Approximate values from a learned model:

- Sc3VCN2 [P-31m]: ML-HSE predicted band gap 0.00 eV
- Ra₅TeSe₃S [No. 160]: ML-HSE06+D3 predicted band gap 2.66 eV
- YSb₄Te₇ [No. 164]: ML-HSE predicted band gap 0.00 eV
- BiCdSrNa [No. 38]: ML-HSE predicted band gap 0.00 eV
- NbAg₂CsSe₄ [No. 111]: ML-HSE predicted band gap 2.26 eV
- BaLi₂Te₂ [No. 62]: ML-DD-RSH-CAM with spin-orbit coupling predicted band gap 2.66 eV
- ScNaGeO₄ [No. 26]: ML-HSE predicted band gap 4.97 eV
- CrAlBaO₄ [No. 74]: ML-HSE predicted band gap 4.22 eV
- Zn₁₂Hg₃SrTe₁₆ [No. 119]: ML-HSEsol predicted band gap 1.55 eV
- SnGa₂MgP₄ [No. 82]: ML-HSE predicted band gap 2.05 eV
- ZnHg₃S₄ [No. 63]: ML-DD-r2SCANH with spin-orbit coupling predicted band gap 1.07 eV
- Ac3CoTe6 [Cmc21]: ML-HSE predicted band gap 0.89 eV
- In₆ZnSiAs₂Se₉ [No. 156]: ML-HSE predicted band gap 1.22 eV
- CaBiTiP₃O₁₂ [No. 161]: ML-HSE predicted band gap 3.57 eV
- In₁₅H₁₃NO₅S [No. 2]: ML-HSE predicted band gap 0.73 eV
- V₂PaYbK₅CsO₁₂ [No. 35]: ML-HSE predicted band gap 4.36 eV
- Y2Se [Cmcm]: ML-HSE predicted band gap 0.00 eV
- sodium lithium carbonate [No. 189]: ML-GW (G0W0 from r2SCAN) predicted band gap 8.42 eV
- ZrCs₃OF₅ [No. 194]: ML-HSE predicted band gap 6.41 eV
- Co₁₀ZnYb₃P₈ [No. 217]: ML-HSE predicted band gap 0.00 eV
- C₈H₅BrO₈Pu [No. 15]: ML-HSE predicted band gap 2.92 eV
- Sr3ZnSi2O8 [C2/c]: ML-HSE predicted band gap 5.94 eV
- Zr₉LaO₂₀ [No. 1]: ML-HSE predicted band gap 2.05 eV
- AlBa₂O₃F [No. 129]: ML-HSE predicted band gap 4.44 eV
- HfCoF₆ [No. 148]: ML-HSE predicted band gap 5.20 eV
- PdSe₂O₅ [No. 15]: ML-HSE predicted band gap 2.92 eV
- RbFeIO6 [P312]: ML-HSE predicted band gap 1.55 eV
- Ni₂NaSbTe₂ [No. 194]: ML-HSE predicted band gap 0.00 eV
- NaRbCsAs [No. 164]: ML-HSE predicted band gap 0.73 eV
- DyRbTe₂ [No. 166]: ML-GW (G0W0 from r2SCAN) (remark: 4f levels left out) predicted band gap 2.64 eV
- AgLaSe₂ [No. 14]: ML-G0W0 with spin-orbit coupling predicted band gap 1.94 eV
- Mo₄SeS₇ [No. 186]: ML-HSE predicted band gap 1.34 eV